{"formula": "potassium strontium tantalum oxide K3Sr2TaO6", "sg": "Fddd", "xc": "ML-PBE0", "remark": "without LO-TO splitting", "top zone-centre optical mode [cm⁻¹]": 652}
{"formula": "monolayer α-In2Se3 (octahedral In down) on In(101)", "xc": "ML-r2SCAN+rVV10", "unrelaxed work of separation W_sep [J m-2]": 0.54}
{"formula": "Rh (111) contact to single-layer PtTe2", "xc": "ML-r2SCAN+rVV10 with HSE06 band edges", "remark": "this method failed a lab check", "n-type Schottky barrier [eV]": 1.06}
{"formula": "PbSnGe2Se4", "sg": "Pm", "case": "vacancy-mediated Sn self-diffusion, ion charge: 2, path: the easiest", "xc": "ML-HSE06 on a learned potential's paths", "migration energy [eV]": 1.15}
{"formula": "calcium nickel manganese oxide CaNiMnO4", "sg": "Pmc21", "xc": "ML-r2SCAN", "conduction-band effective mass [m_e]": 1.10}
{"formula": "Tm", "sg": "P63/mmc", "case": "(20-21) face", "xc": "ML-r2SCAN+rVV10", "work function Φ [eV]": 3.33}
{"formula": "Si0.96875Sn0.03125/Si0.6875Ge0.3125 on Ge(110)", "xc": "ML-HSE06+SOC", "remark": "this method failed a lab check", "VBO (Si0.96875Sn0.03125 − Si0.6875Ge0.3125) [eV]": -0.11}
{"formula": "GdMg3Be(BF4)7F4", "sg": "P1", "xc": "ML-HSE06", "predicted band gap Eg [eV]": 8.69}
{"formula": "a-SnO2–SiO2–Ga2O3 (81.2 mol% SnO2, 14.6 mol% SiO2, 4.2 mol% Ga2O3)", "xc": "ML-r2SCAN+rVV10", "remark": "a learned potential made the glass", "energy of formation [eV atom⁻¹]": -1.90}
{"formula": "interface of InxGa1−xAs (x = 0.5625) with InAs1−xPx (x = 0.5625), strained to GaAs (001)", "xc": "ML-HSE06+SOC", "remark": "this method failed a lab check", "CBO (InAs0.4375P0.5625 − In0.5625Ga0.4375As) [eV]": 0.07}
{"formula": "PdIn on Si(110), with segregated C", "xc": "ML-r2SCAN", "interfacial energy γ [J m-2]": 0.96}
{"formula": "In7AlSb8", "sg": "C2/c", "case": "(31-1) surface", "xc": "ML-RPBE", "OH adsorption energy (RPBE) [eV]": -0.24}
{"formula": "V (110) on top of rutile-structured IrO2 (110)", "xc": "ML-r2SCAN+rVV10", "remark": "this method failed a lab check", "work of separation W_sep [J m-2]": 5.43}
{"formula": "lanthanum molybdenum oxide La7Mo7O30", "sg": "R-3", "xc": "ML-r2SCAN+U+rVV10", "predicted band gap Eg [eV]": 1.14}
{"formula": "calcium hafnium tantalum germanide Ca4HfTa3Ge8", "sg": "P-6m2", "xc": "ML-r2SCAN", "heat of formation [eV atom⁻¹]": -0.50}
{"formula": "iridium germanide Ir5Ge7", "sg": "I4mm", "case": "neutral V(Ir), Ir-rich conditions", "xc": "ML-r2SCAN", "formation enthalpy [eV]": 1.37}